A fitted model's guesses for materials that may not exist:

ML-r²SCAN predicts that monoclinic Zn4Al (P2) has a Drude plasma frequency of 7.9 eV.